| Formula | Symmetry | Theory | Remark | Result |
|---|---|---|---|---|
| (001)-oriented monoclinic rubidium yttrium hafnium sulfide Rb2Y2HfS6 surface | C2/m, No. 12 | ML-r2SCAN meta-GGA | - | E_vac − E_VBM 2.34 eV |
| molybdenum disilicide-structured MoSi2(101) covered by Rh(001) | - | ML-r2SCAN+rVV10 | this method failed a lab check | ideal work of separation (W_sep) 5.10 J/m^2 |